W₃₂P₃₅H₃₃ glass (at.%, 2.183 g/cc) was studied in ML-r2SCAN (remark: a learned potential made the glass), where its static relative permittivity ε_r equals 15.4.

Within ML-r2SCAN, amorphous Ge61N25Sr14 oxide (remark: a learned potential made the glass) is found to have a static relative permittivity ε_r of 8.0.

Ge₅₁As₁₅Se₃₄ glass (at.%) was studied in ML-r2SCAN (remark: a learned potential made the glass), where its static relative permittivity ε_r equals 20.4.

Within ML-r2SCAN, (B₂O₃)₀.₂₉₁(SiO₂)₀.₃₉₇(P₂O₅)₀.₁₂₈(ZnO)₀.₁₈₄ glass (remark: a learned potential made the glass) is found to have a static relative permittivity ε_r of 4.54.

Within ML-r2SCAN, (Ga₂O₃)₀.₄₁₈(ZnO)₀.₅₈₂ glass (remark: a learned potential made the glass) is found to have a static relative permittivity ε_r of 11.8.

Al₂O₃–Y₂O₃ glass (66 mol% Al₂O₃, 34 mol% Y₂O₃) was studied in ML-r2SCAN (remark: a learned potential made the glass), where its static relative permittivity ε_r equals 11.9.

Within ML-r2SCAN, (La₂O₃)₀.₅₉₈(Ta₂O₅)₀.₁₁₁(MgO)₀.₁₇₁(SiO₂)₀.₁₂ glass (remark: a learned potential made the glass) is found to have a static relative permittivity ε_r of 23.1.

In₂₁Si₇Se₇₂ glass (at.%) was studied in ML-r2SCAN (remark: a learned potential made the glass), where its static relative permittivity ε_r equals 13.6.

(In₂O₃)₀.₃₂₅(GeO₂)₀.₃₄₄(SiO₂)₀.₃₃₁ glass was studied in ML-r2SCAN (remark: a learned potential made the glass), where its static relative permittivity ε_r equals 10.4.

amorphous Zr60Y40 oxynitride with 5% N was studied in ML-r2SCAN (remark: a learned potential made the glass), where its static relative permittivity ε_r equals 22.3.

Si₂₀N₂₆O₉H₄₅ glass (at.%, 2.102 g/cc) was studied in ML-r2SCAN (remark: a learned potential made the glass), where its static relative permittivity ε_r equals 4.98.

Within ML-r2SCAN, As₄₇Te₂₀S₃₃ glass (at.%) (remark: a learned potential made the glass) is found to have a static relative permittivity ε_r of 14.2.

Al₀.₅₄Si₀.₂₉Hf₀.₁₇O₀.₆₉N₀.₆₉ glass was studied in ML-r2SCAN (remark: a learned potential made the glass), where its static relative permittivity ε_r equals 11.1.

amorphous Ge21In14Se65 was studied in ML-r2SCAN (remark: a learned potential made the glass), where its static relative permittivity ε_r equals 11.7.

SiO₂–ZrO₂–HfO₂ glass (39 mol% SiO₂, 34 mol% ZrO₂, 27 mol% HfO₂) was studied in ML-r2SCAN (remark: a learned potential made the glass), where its static relative permittivity ε_r equals 12.2.

Within ML-r2SCAN, (SiO₂)₀.₆₈(CaO)₀.₂₂(TiO₂)₀.₁ glass (remark: a learned potential made the glass) is found to have a static relative permittivity ε_r of 6.79.